ML-r2SCAN shifted to the HSE06 gap+SOC predicts that HoOI (P4/nmm) has a threshold energy for direct absorption of 1 per micrometer of 4.69 eV.
ML-r2SCAN+rVV10 gives ZnInYTe4 (I-4) a vibrational free energy F_vib at T = 298 K of -61 meV per atom.
ML-r2SCAN meta-GGA gives orthorhombic strontium zinc copper silicide (Sr₂Zn₃Cu₂Si) (#38) an imaginary dielectric function ε2 (interband only) at 2 eV of 14.2.
ML-r2SCAN meta-GGA predicts that rhombohedral intermetallic W₂CuMn₃ (#166) has a lowest-energy plasmon of 18.4 eV.